a ThCl4 (101) (I41/amd)/SrO2 (001) (I4/mmm) stack was studied in ML-r2SCAN+rVV10 (remark: this method failed a lab check), where its separation work equals 0.23 J/m².